Estimates for ideal, clean interfaces

I41/amd Sn(101) on Fm-3m Co2MnSi(111); estimated r2SCAN+rVV10; work of separation 3.25 J/m²
dirhodium phosphide (111) (Fm-3m)/Pt2Te3(0001) (R-3m) interface; estimated r2SCAN+rVV10; work of separation 1.63 J/m²
lanthanum(0001) (P63/mmc)/tin telluride (100) (Fm-3m) interface; estimated r2SCAN+rVV10 (remark: this method failed a lab check: work of separation); work of separation 1.81 J/m²
tungsten disilicide (110) (I4/mmm)/silver gallium sulfide (110) (I-42d) interface; estimated r2SCAN+rVV10 (remark: this method failed a lab check: work of separation); work of separation 1.36 J/m²
Nb5Se4(110) (I4/m)/technetium(10-11) (P63/mmc) interface; estimated r2SCAN+rVV10; work of separation 2.66 J/m²
Pm-3m TiRe(110) on I41/a HfGeO4(112); estimated r2SCAN+rVV10 (remark: this method failed a lab check: work of separation); work of separation 3.14 J/m²
Cd(0001) on Mo-ended Mo3Si(110) (A15 structure); estimated r2SCAN+rVV10 (remark: this method has passed no lab check, and failed one on pairs that react); work of separation 2.7 J/m²
Fm-3m Pb(110) on P63/mmc Zr3Al3C5(0001); estimated r2SCAN+rVV10; work of separation 1.4 J/m²